Neural-network predictions for materials that may not exist:

ML-r²SCAN+rVV10 run on Ba₃Li₇Y₃Ge₂S₁₅ (space group Immm, No. 71) finished: energy separation between the two highest valence bands = 0.021 eV
ML-r2SCAN run on Ra₂NiSeO₆ (space group Fm3̄m, No. 225) finished: energy separation between the two highest valence bands = 0.000 eV
ML-r2SCAN run on Tl₂InBiF₈ (space group C2/m, No. 12) finished: energy separation between the two highest valence bands = 0.578 eV
ML-r2SCAN run on K₅GaSn₂ (space group P2₁/m, No. 11) finished: energy separation between the two highest valence bands = 0.022 eV
ML-r2SCAN run on Y₂Se₂Te (space group Immm, No. 71) finished: energy separation between the two highest valence bands = 0.128 eV
ML-r2SCAN run on CaHo₄Si₅O₁₇ (space group P1̄, No. 2) finished: energy separation between the two highest valence bands = 0.012 eV
ML-r2SCAN run on CuBeGaSe₃ (space group P2/c, No. 13) finished: energy separation between the two highest valence bands = 0.051 eV
ML-r2SCAN run on Na₅Li₁₅Mo₄W₆O₄₀ (space group R3, No. 146) finished: energy separation between the two highest valence bands = 0.001 eV
ML-r²SCAN+rVV10 run on CsLiSeCl₆ (space group P312, No. 149) finished: energy separation between the two highest valence bands = 0.451 eV
ML-r2SCAN run on Ti₂Nb₃In₃SnO₁₈ (space group P1̄, No. 2) finished: energy separation between the two highest valence bands = 0.015 eV
ML-r2SCAN run on LiTaS2F2 (space group P21/c) finished: energy separation between the two highest valence bands = 0.050 eV
ML-r2SCAN run on SrAgLaS3 (space group Fm-3m) finished: energy separation between the two highest valence bands = 0.000 eV
ML-r2SCAN run on TeSO₄ (space group P2₁/c, No. 14) finished: energy separation between the two highest valence bands = 0.022 eV
ML-r²SCAN+rVV10 run on AlGaAg₂Se₄ (space group Pm, No. 6) finished: energy separation between the two highest valence bands = 0.518 eV
ML-r2SCAN run on Li₂Ca₃TaN₆ (space group P1̄, No. 2) finished: energy separation between the two highest valence bands = 0.087 eV
ML-r²SCAN+rVV10 run on BaBSbSe₄ (space group P2₁, No. 4) finished: energy separation between the two highest valence bands = 0.025 eV